Surrogate-model predictions (not calculations)

an ML model of a dielectric-dependent hybrid + SOC predicts that the interface of BaHf₀.₇₅Ge₀.₂₅O₃ with BiGa₀.₅Lu₀.₅O₃ on a (001) PbZrO₃ substrate (remark: this method failed a lab check) has a valence band offset (first layer relative to the second layer) of -1.02 eV.
an ML model of a dielectric-dependent hybrid + SOC gives Sr0.5Pb0.5HfO3/PbTiO3 on SrTiO3(001) (remark: this method failed a lab check) a valence band offset (first layer relative to the second layer) of -0.17 eV.
an ML model of a dielectric-dependent hybrid + SOC predicts that the interface of β-Al₁.₅Ga₀.₅O₃ with β-Ga₂O₃ on a (2̄01) β-AlLuO₃ substrate (remark: this method failed a lab check) has a valence band offset (first layer relative to the second layer) of -0.33 eV.
an ML model of a dielectric-dependent hybrid + SOC gives KTa0.5Nb0.5O3/BiScO3 on Ba0.5Sr0.5HfO3(001) (remark: this method failed a lab check) a valence band offset (first layer relative to the second layer) of -0.33 eV.